These calculated values have been blurred a little, so none is exact.

The short answer is that the approximate HSE06 hybrid DFT energy barrier for migration within the (0 0 1) plane for Ca migration by the vacancy mechanism in La2O3 (P-3m1, hexagonal, on La's site, paired with a vacancy of La, charge -4) (remark: The guest and the vacancy have formal charges of one sign, so they may repel, and be kept together only by the definition) is about 1.55 eV.
For CdSe/MgS0.9375Se0.0625 on InP(001), we find the approximate HSE06 + spin-orbit coupling valence band offset Ev(CdSe) − Ev(MgS0.9375Se0.0625) to be 1.4 eV.
The approximate HSE06 hybrid DFT data give the E_bind for neutral defects (positive if bound) for the (Mg_Al–Si_Al) defect complex in rhombohedral perovskite lanthanum aluminate as 5.4 eV.
The (2+/+) defect level above the top of the valence band obtained with approximate HSE06 hybrid DFT for the (Al_C–As_C) defect complex in cubic diamond (carbon) is about 0.4 eV.
Using approximate r2SCAN+rVV10, we find that the energy per unit area to separate the interface into unrelaxed slabs for an Ir(100) contact to single-layer PtSe2 is 2.02 J/m².
Based on approximate r2SCAN+rVV10 with HSE06 band edges, the conduction band offset Ec(PtSSe) − Ec(Mo0.75W0.25Te2) for a vertical PtSSe/MoxW1−xTe2 (x = 0.75) heterostructure of monolayers is estimated at -0.12 eV.
According to approximate HSE06 hybrid DFT, the interface segregation energy E_seg with respect to bulk Si for substitutional Al on Ge or Si sites at the Si0.5Ge0.5/Si(110) interface (1.19 × 10¹⁴ atoms per square centimeter) (remark: the alloy is an ordered stand-in) equals about -0.35 eV.
Applied to the (Ga_Al–Mg_Al) defect complex in θ-alumina (C2/m), approximate HSE06 hybrid DFT gives the E_bind for neutral defects (positive if bound) as about -0.3 eV.
For Hf-doped Pd at 900 K, approximate r2SCAN meta-GGA gives the E_seg,min as -0.57 eV.
The (2+/+) defect level above the top of the valence band obtained with approximate r2SCAN meta-GGA for the (Ti_Zr–O_i) defect complex in m-zirconia is 0.25 eV.
Here the E_bind for F_O (q = +1) + v_Hf (q = -2) ⇌ (F_O–v_Hf) (q = -1) (positive if bound) for the (F_O–v_Hf) defect complex in monoclinic hafnium oxide (P21/c) (remark: the host may rearrange around F_O–v_Hf(-1); the host may rearrange around v_Hf(-2)) is given by approximate HSE06 hybrid DFT as 2.13 eV.
Approximate HSE06 hybrid DFT puts the E_bind for neutral defects (positive if bound) for F on N's site next to Ge on Ga's site in wurtzite GaN (P63mc) at 0.92 eV.
Note that the approximate r2SCAN+rVV10 with HSE06 band edges ΦBn for the Ta(110)–Al-terminated LiAlO2(101) (γ-LiAlO2 structure) interface is 2.86 eV.
Method: approximate r2SCAN meta-GGA; property: activation barrier for 3D migration (upper bound); structure: vacancy-assisted diffusion of substitutional zirconium on titanium sites in rutile titanium dioxide (P42/mnm, -4 charge state); value: about 2.73 eV.
